Machine-learning estimates, not calculations

Compound  Method  Remark  Work of separation [J/m²]
Fm-3m ScSb(100) on Pa-3 RuS2(100)  ML-r2SCAN+rVV10  this method failed a lab check: work of separation  1.55
P6₃/mmc Ti₂GaN(10-11)/P6/mmm MgB₂(10-11)  ML-r2SCAN+rVV10  -  2.85
I4/mmm Bi₂O₂Te(103)/P2₁/m In₆S₇(100)  ML-r2SCAN+rVV10  -  0.59
R32 Ni3S2(10-11) on F-43m ZnSe(110)  ML-r2SCAN+rVV10  this method failed a lab check: work of separation  0.45
I4/mcm CuAl₂(211)/C2/m Pt₃Si(11-1)  ML-r2SCAN+rVV10  -  3.56
Pm-3m CuAu₃(100)/F-43m BN(100)  ML-r2SCAN+rVV10  this method failed a lab check: work of separation  1.82
R-3c Fe₂O₃(10-11)/Fm-3m HoN(100)  ML-r2SCAN+rVV10  -  1.87
C2/m As₂Te₃(100)/R-3m Ba₃V₂O₈(0001)  ML-r2SCAN+rVV10  -  0.25